Within ML-r2SCAN+rVV10, TiN(001)/V-ended V2AlC(0001) (remark: this method failed a lab check) is found to have an interfacial cleavage energy of 3.1 J/m².
Within ML-r2SCAN+rVV10, W(110)/LiTaO3(11−20) (remark: this method failed a lab check) is found to have an interfacial cleavage energy of 2.2 J/m².
Ir(001)/MoN(10−11) was studied in ML-r2SCAN+rVV10 (remark: this method failed a lab check), where its interfacial cleavage energy equals 4.7 J/m².
Ni(111)/Pt2Si(112) was studied in ML-r2SCAN+rVV10 (remark: this method failed a lab check), where its interfacial cleavage energy equals 3.6 J/m².
Ag(111)/CaTiO3(100) was studied in ML-r2SCAN+rVV10 (remark: this method failed a lab check), where its interfacial cleavage energy equals 0.7 J/m².
Within ML-r2SCAN+rVV10, Zn(0001) on RuO2(101) (rutile structure) (remark: this method failed a lab check) is found to have an interfacial cleavage energy of 1.4 J/m².
Within ML-r2SCAN+rVV10, In(101)/LaInO3(010) (remark: this method failed a lab check) is found to have an interfacial cleavage energy of 1.9 J/m².
Zn(0001) on V-ended V3Si(111) (A15 structure) was studied in ML-r2SCAN+rVV10 (remark: this method failed a lab check), where its interfacial cleavage energy equals 3.0 J/m².
Within ML-r2SCAN+rVV10, Pb(001)/MoB2(10−14) (remark: this method failed a lab check) is found to have an interfacial cleavage energy of 1.6 J/m².
Within ML-r2SCAN+rVV10, Zn(0001) on TiO2(100) (rutile structure) (remark: this method failed a lab check) is found to have an interfacial cleavage energy of 0.5 J/m².
Mo(110) on TaSi2(0001) (C40 structure) was studied in ML-r2SCAN+rVV10 (remark: this method failed a lab check), where its interfacial cleavage energy equals 5.2 J/m².
NiAl(110)/MgGa2O4(001) was studied in ML-r2SCAN+rVV10 (remark: this method failed a lab check), where its interfacial cleavage energy equals 0.9 J/m².